Estimates, from a fitted model

# ML-estimated fundamental band gap [eV]; ML-estimated formation enthalpy [eV/at.]; ML-estimated Debye temperature [K]; ML-estimated volume per atom [Å³]
CuInLa3Se7 = 1.82 -1.64 221 26.1
Al6Li2O13 = 6.69 -3.01 745 10.04
GaLiSSe = 3.60 -1.14 300 21.4
La0.1Nd1.9O3 = 4.90 -3.73 362 16.14
BaBr4Pd = 2.09 -1.48 132 32.6
Ca2O4Pt = 2.12 -2.28 406 12.36
Br2C4GeN4S4 = 3.49 0.18 174 21.5
AgBr2IRb2 = 3.35 -1.43 123 37.2
Cu2ZnSn0.15Ge0.85S4 = 2.01 -0.58 341 18.95
Tl2Sn0.9Ge0.1As2Se6 = 1.14 -0.30 148 27.8
Sr2CoS0.18Se2.82O9 = 3.39 -1.83 311 14.97
RbSb0.9Bi0.1O2 = 2.77 -1.64 199 21.0
Sb0.3Bi0.7SI = 1.62 -0.38 140 29.8
Mn0.4Zn0.6I2 = 4.03 -0.74 124 36.7
Sn0.9Ti0.1O2 = 3.91 -2.09 562 11.73
Sc3.2La0.8TiSe4O4 = 0.35 -2.77 324 17.94
Zn0.8271Ba0.0919Ga0.049S = 3.22 -1.15 320 20.9
Pd3Rh4S3O15 = 1.76 -1.04 325 12.50
Ca2BaSb2 (P-3m1) = 1.72 -1.21 211 38.0
Ag2LaNO5 (P21) = 2.89 -1.29 232 13.77
Br6Cs3Pr = 5.15 -2.18 115 43.3
Cd(SbSe2)2 = 1.14 -0.36 164 26.9
Ce2Se4Zn = 1.98 -1.84 227 26.5
Ru0.98Pd0.02Se2 = 0.83 -0.57 398 17.41